ML estimates

Task: estimate the ML-r²SCAN result for Ca4Ag2Ga [R-3m].
Answer: interband ε2 (2 eV) 6.8

Task: estimate the ML-r²SCAN result for Li4Be3(NbO4)3I [P-43n].
Answer: strongest infrared line 798 cm-1

Task: estimate the ML-r²SCAN result for Ba2NaLa8Ga18Si14 [P3m1].
Answer: rms Fermi velocity 4.84 ×10⁵ m/s

Task: estimate the ML-r²SCAN result for YNi2Te3 [P2_1/m].
Answer: magnetisation 0.023 T

Q: What does ML-r²SCAN give for MgGeN2 [I-42d]?
A: The highest phonon frequency is 819 cm-1.

Task: estimate the ML-r²SCAN result for MgPt4Fe2Ga [P4/mmm].
Answer: elastic constant (C11) 298 GPa

Q: What does ML-r²SCAN give for Sb2PdAuO6 [P2_1/c]?
A: The Debye temperature is 261 K.

Task: estimate the ML-r²SCAN result for Hf6N5 [C2/m].
Answer: density 13.8 g/cm³

Task: estimate the ML-r²SCAN result for RbNaTlF5 [Pna2_1].
Answer: predicted band gap with spin-orbit coupling 3.65 eV

Task: estimate the ML-r²SCAN result for Ca5Pd9Si7 [P-6].
Answer: lowest plasmon 14.3 eV

Task: estimate the ML-r²SCAN shifted to the HSE06 gap + SOC result for Li2ZrCl6 [R-3].
Answer: direct absorption at 589 nm 0.0 per μm

Task: estimate the ML-r²SCAN result for Ag4Zn3Ga [I4/mmm].
Answer: universal anisotropy index 9.7